ML estimates for real and hypothetical materials (not calculations)

* amorphous Mg2Nd2O5 on InP: ML-r2SCAN with hybrid band edges (remark: a learned potential made the glass; this method failed a lab check; 4f levels left out) electron injection barrier 2.31 eV
* P2O5-ZnO-SnO2-Al2O3 glass (molar ratio 27:37.8:27:8.1): ML-r2SCAN+rVV10 (remark: a learned potential made the glass) density ρ 4.08 g/cc
* non-crystalline Bi40Ga29Si16Ge15: ML-DFT-HSE06 (remark: a learned potential made the glass) predicted E_gap (excl. tail states) 1.53 eV
* Rh3Sc2Ti (space group P4/mmm), (101) surface: ML-DFT-r2SCAN specific surface energy 1.87 J/m2
* largely disordered LuAu on top of amorphous HfO2, interfacial oxygen 2 nm⁻²: ML-DFT-r2SCAN (remark: a learned potential made the glass; this method failed a lab check) effective work function of the metal on the dielectric 3.47 eV
* Ge3RhSr (space group Cmmm), (131) surface: ML-DFT-r2SCAN specific surface energy 0.88 J/m2
* As6Ba5Sn2 (space group Pbam): ML-r2SCAN+rVV10 predicted energy gap 0.22 eV
* Cr4Ge5Sc2 (space group P-6m2), neutral vacant chromium site, Cr-rich: ML-DFT-r2SCAN defect formation enthalpy ΔHf 0.69 eV
* AsAu3OSe3 (space group Cm): ML-DFT-HSE06 ε∞ 8.3
* In4SbSe3 (space group R-3m): ML-r2SCAN+rVV10 modulus of elasticity in shear 25.6 GPa
* AgO8P2Sb (space group P-3), (21-31) surface, from the bulk band edges: ML-DFT-HSE06 ionization potential 8.93 eV
* Cu2Ir3O23Re3Sc3 (space group Pna21): ML-r2SCAN and HSE06 static dielectric constant ε0 14.9